Estimated by a model fitted to DFT

ScB12 (111)/HfMo2 (111) by surrogate r²SCAN+rVV10 -> interfacial work of separation 7.94 J/m2
Sr-terminated SrZrO3 (010) (orthorhombic perovskite type)–Zr (0001) interface by surrogate r²SCAN+rVV10 (remark: this method failed a lab check: a work of adhesion's change between two substrates) -> interfacial work of separation 1.66 J/m2
LaSb (100)/K2Pt (111) by surrogate r²SCAN+rVV10 (remark: this method failed a lab check: work of separation) -> interfacial work of separation 0.6 J/m2
ZnF2 (100)/AlGaAs2 (112) [zincblende (110)] by surrogate r²SCAN+rVV10 -> interfacial work of separation 1.17 J/m2
K2O (110)/BP (110) by surrogate r²SCAN+rVV10 -> interfacial work of separation 1.21 J/m2
P63/mmc CuS(0001) on P4/mmm PdHg(101) by surrogate r²SCAN+rVV10 -> interfacial work of separation 1.44 J/m2
Ti2C (100)/OsP2 (101) by surrogate r²SCAN+rVV10 (remark: this method failed a lab check: work of separation) -> interfacial work of separation 4.13 J/m2
Co2Si (100)/Sr3GeO (010) by surrogate r²SCAN+rVV10 (remark: this method failed a lab check: work of separation) -> interfacial work of separation 1.74 J/m2
V3Si (110)/Sc2Se3 (001) by surrogate r²SCAN+rVV10 (remark: this method failed a lab check: work of separation) -> interfacial work of separation 2.34 J/m2
CoAl (110)/Cu3TaTe4 (100) by surrogate r²SCAN+rVV10 (remark: this method failed a lab check: work of separation) -> interfacial work of separation 1.14 J/m2
I4/mmm ZrAl3(101) on P63/mmc V2AlC(0001) by surrogate r²SCAN+rVV10 -> interfacial work of separation 3.75 J/m2
PtSi (100)/Pt2B (10-10) by surrogate r²SCAN+rVV10 -> interfacial work of separation 3.06 J/m2
BeO (11−20) (wurtzite type)–Ca (001) interface by surrogate r²SCAN+rVV10 (remark: this method failed a lab check: a work of adhesion's change between two substrates) -> interfacial work of separation 0.52 J/m2
P63/mmc MoTe2(0001) on I-42d CuAlS2(101) by surrogate r²SCAN+rVV10 -> interfacial work of separation 0.28 J/m2
Sn(100) on ZnF2(100) (rutile structure) by surrogate r²SCAN+rVV10 (remark: this method has passed no lab check, and failed one on pairs that react) -> interfacial work of separation 0.32 J/m2
Im-3m Fe(110) on Fm-3m PbS(100) by surrogate r²SCAN+rVV10 (remark: this method failed a lab check: work of separation) -> interfacial work of separation 2.15 J/m2